Estimated by a model fitted to DFT

ML-r2SCAN+rVV10 gives NbRh3(100) on VP(10-10) an ideal work of separation of 4.14 J m-2.

ML-r2SCAN+rVV10 gives Pd(111)/WB(112) (remark: this method has passed no lab check, and failed one on pairs that react) an ideal work of separation of 4.15 J m-2.

ML-r2SCAN+rVV10 predicts that Mo(110) on NdMg2(110) has an ideal work of separation of 2.91 J m-2.

ML-r2SCAN+rVV10 predicts that ThNi2(10-10) on PdCu3(100) has an ideal work of separation of 3.44 J m-2.

ML-r2SCAN+rVV10 predicts that RbLuSe2(0001) on MgTe(11-20) has an ideal work of separation of 0.23 J m-2.

ML-r2SCAN+rVV10 predicts that V(110)/rutile-structured GeO2(101) (remark: this method failed a lab check: a work of adhesion's change between two substrates) has an ideal work of separation of 5.23 J m-2.

ML-r2SCAN+rVV10 gives HfMo2(111) on GdAlO3(110) (remark: this method failed a lab check: work of separation) an ideal work of separation of 2.66 J m-2.

ML-r2SCAN+rVV10 predicts that F-43m BeS(110) on R-3 ZnPtF6(01-12) has an ideal work of separation of 0.74 J m-2.

ML-r2SCAN+rVV10 predicts that IrGe(001) on Pd2Si(11-21) has an ideal work of separation of 2.77 J m-2.

ML-r2SCAN+rVV10 predicts that CoAl(110)/NiGe(011) (remark: this method has passed no lab check, and failed one on pairs that react) has an ideal work of separation of 2.65 J m-2.

ML-r2SCAN+rVV10 predicts that Sc2C(0001) on CoGa(111) has an ideal work of separation of 3.44 J m-2.

ML-r2SCAN+rVV10 gives Au(001)/Sr-terminated SrSnO3(010) (remark: this method failed a lab check: a work of adhesion's change between two substrates) an ideal work of separation of 0.96 J m-2.

ML-r2SCAN+rVV10 gives Fd-3m PrMg2(100) on F-43m InP(110) (remark: this method failed a lab check: work of separation) an ideal work of separation of 2.09 J m-2.

ML-r2SCAN+rVV10 gives Fm-3m NdS(100) on Fm-3m Au(111) an ideal work of separation of 1.75 J m-2.

ML-r2SCAN+rVV10 gives Fm-3m Ba2MgWO6(100) on Pbca ZnSb(100) an ideal work of separation of 0.55 J m-2.

ML-r2SCAN+rVV10 gives P4/mmm FePt(101) on P-3m1 Sm2O2S(01-11) (remark: this method failed a lab check: work of separation) an ideal work of separation of 1.47 J m-2.